Estimates, from a fitted model

ML-estimated low-frequency dielectric constant
Sr2GdNO6 17
Ga3O7 10
Si0.04Te0.96O2 22
SeF4 7.0
KAl2V2H5O11 7.0
Ca4Nb2O9 17
barium tantalum cadmium oxide (Ba2Ta4Cd3O15) 40
bismuth yttrium vanadium oxide (Bi0.51Y0.49VO4) 24